{"formula": "KRbSiSe2S", "sg": "P21/m, no. 11", "xc": "ML-r2SCAN + spin-orbit coupling", "valence spin splitting coefficient α [eV Å]": 0.000}
{"formula": "NiCd2Rb3F9", "sg": "P42/m, no. 84", "xc": "ML-r2SCAN+U shifted to the HSE06 gap", "Abbe number": 68}